Rough figures, taken from calculations and perturbed at random

crystal, space group, case, functional, remark, result
SiGe, F-43m, "Au interstitial carrying total charge -1, ordered zinc-blende", approximate r2SCAN, -, migration energy (in all three dimensions) 0.36 eV
GeO2, P3121, "migration of interstitial gallium, α-quartz, charge +3", approximate HSE06, -, energy barrier for diffusion (excluding formation) (along [0 0 1]) 0.54 eV
Si3N4, P63/m, "migration of interstitial Cr, β-phase, charge +2, unpaired electrons: 4", approximate r2SCAN, -, long-range migration barrier (along [0 0 1]) 0.13 eV
InP, F-43m, "interstitial He diffusion, zinc-blende, charge 0", approximate r2SCAN, -, kinetic barrier to long-range diffusion (in all three dimensions) 0.33 eV
YOF, R-3m, "Fe interstitial, q = +1, rhombohedral, unpaired electrons: 3", approximate r2SCAN, -, migration enthalpy (within the (0 0 1) plane) 2.73 eV
TiSi2, Fddd, "Ti-site Pt with an adjacent Ti vacancy, C54", approximate r2SCAN, -, migration barrier (along [0 1 1]) 4.19 eV
TiO2, P42/mnm, "Br migration by the interstitial mechanism, rutile, charge +1", approximate r2SCAN, -, activation energy for migration (in all three dimensions) 1.25 eV
zinc-blende AlAs, -, mobile interstitial Si [0], approximate r2SCAN, "At the highest saddle the closed shell isn't the lowest electronic state; If the spin changes on the way, to 2 unpaired electrons, the barrier in r2SCAN could be as low as 0.52 eV", migration enthalpy (in all three dimensions) 0.51 eV
TaC, Fm-3m, "Ti migration by the vacancy mechanism, rock-salt, on Ta's site, paired with a vacancy of Ta", approximate r2SCAN, "The lowest form has the vacancy as far from the guest as the definition allows, so they may repel, and be kept together only by the definition", kinetic barrier to long-range diffusion (in all three dimensions) 5.41 eV
Al, Fm-3m, "interstitial He atoms, fcc", approximate r2SCAN, -, migration energy (in all three dimensions) 0.19 eV
WSe2, -, "Br on interstitial sites in the -1 charge state, bulk 2H", approximate r2SCAN, "r2SCAN's barrier changed by -0.36 eV from the smaller supercell to the larger, so it may not be converged in the cell's size", energy barrier for diffusion (excluding formation) (within the (0 0 1) plane) 1.77 eV
garnet Y3Al5O12, -, In_i [+3], approximate r2SCAN, -, migration barrier (in all three dimensions) 0.73 eV
SrTiO3, -, "interstitial Co atoms in the +3 charge state, tetragonal, unpaired electrons: 2", approximate r2SCAN, "If the spin changes on the way, to 4 unpaired electrons, the barrier in HSE06 could be as low as 1.76 eV", migration barrier (in all three dimensions) 1.53 eV
SiC, F-43m, "diffusing Cl interstitials carrying total charge +1, 3C", approximate HSE06, -, diffusion barrier (in all three dimensions) 2.31 eV
θ-Al2O3, -, "mobile interstitial Si, q = 0", approximate HSE06, -, energy barrier for diffusion (excluding formation) (along [0 1 0]) 0.74 eV
HfO2, P21/c, "diffusing Cu interstitials [+1], monoclinic", approximate HSE06, -, migration barrier (within the (1 0 0) plane) 1.59 eV
La2O3, -, "Ti(La) diffusing via V(La) in charge state -2, hexagonal", approximate HSE06, -, migration barrier (within the (0 0 1) plane) 1.87 eV
ZnTe, -, "Ca_Zn bound to a nearest-neighbour Zn vacancy, q = -2, zinc-blende", approximate r2SCAN, -, hopping barrier for long-range diffusion (in all three dimensions) 2.07 eV
CaF2, -, "O_F–V_F pair in charge state 0, fluorite-type", approximate r2SCAN, -, migration barrier (in all three dimensions) 1.24 eV
Si2N2O, Cmc21, "interstitial Ca, q = +2, orthorhombic", approximate HSE06, -, migration barrier (along [0 0 1]) 0.89 eV
Ir, Fm-3m, "Mo(Ir) diffusing via V(Ir), fcc", approximate r2SCAN, -, energy barrier for diffusion (excluding formation) (in all three dimensions) 2.83 eV
AlN, -, "Ar atom at an interstitial site in charge state 0, wurtzite", approximate HSE06, "r2SCAN's barrier changed by +0.46 eV from the smaller supercell to the larger, so it may not be converged in the cell's size", energy barrier for diffusion (excluding formation) (within the (0 0 1) plane) 1.41 eV